# ML estimates for real and hypothetical materials

ZrO₂ (001) (tetragonal zirconia type) with a Be (0001) overlayer by ML-r2SCAN+rVV10 (remark: this method failed a lab check) -> work of separation 1.12 J/m²
AgAl5 (space group Pmmm), neutral Ag vacancy, Ag-rich by ML-r²SCAN -> defect formation energy 0.52 eV
C₇H₁₃BF₃N (space group P2₁, monoclinic) by ML-HSE06 -> electronic part of the relative permittivity (εel) 2.23
aluminum monoxide (space group I4/mmm, tetragonal) by ML-r²SCAN -> electronic part of the relative permittivity (εel) 3.64
Mg₃Ac₆O₁₁ (space group P3̄m1, trigonal), vacancy on the magnesium sublattice, under the most favorable growth conditions for the defect by ML-r2SCAN with HSE06 band edges (remark: further charges may be stable) -> E_form (EF at midgap) -0.12 eV
F-43m BN(100) on Pnma MoO3(100) by ML-r2SCAN+rVV10 (remark: this method failed a lab check) -> work of separation 1.47 J/m²
Li₈Bi₂MoC₉ (space group Pm3̄m, cubic), (211) face by ML-r²SCAN -> E_vac − EF 3.27 eV
interface of PbTiO₃ with Sr₀.₅Pb₀.₅Hf₀.₅Ti₀.₅O₃, coherently strained to (001)-oriented BiAl₀.₇₅Ga₀.₂₅O₃ by an ML model of a dielectric-dependent hybrid + spin-orbit coupling (remark: this method failed a lab check) -> barrier height for electrons going from PbTiO₃ to Sr₀.₅Pb₀.₅Hf₀.₅Ti₀.₅O₃ 0.80 eV
Hf-terminated orthorhombic perovskite-type SrHfO₃ (101) with a Cu₃Au (111) overlayer by ML-r2SCAN+rVV10 with HSE06 band edges -> ΦBn 2.77 eV
LaOS (110) [Cmce]/CdSe (112̄0) [P6₃mc] stack by ML-r2SCAN+rVV10 (remark: this method failed a lab check) -> work of separation 0.61 J/m²
Li₆MnO₄ (space group Pnma, orthorhombic) by ML-r²SCAN -> conduction-band effective mass 0.66 m0
rock salt-type KBr (001) with a Mo (110) overlayer by ML-r2SCAN+rVV10 with HSE06 band edges -> ΦBn 1.59 eV
aluminum phosphide (space group P6₃mc, hexagonal), (101̄2) face by ML-r²SCAN -> surface energy per unit area 1.14 J/m²
C₇H₅NO₃S (space group P2₁/c, monoclinic), (112̄) face, from the bulk band edges by ML-HSE06 -> ionization potential 6.74 eV
S₂₃H₃₀O₉ (space group P1, triclinic) by ML-r2SCAN+rVV10 -> heat of formation -0.46 eV atom⁻¹
a-Al₀.₅₉B₀.₃₁Si₀.₁O₁.₅₅ by ML-r2SCAN+rVV10 (remark: a learned potential made the glass) -> formation energy per atom -2.96 eV atom⁻¹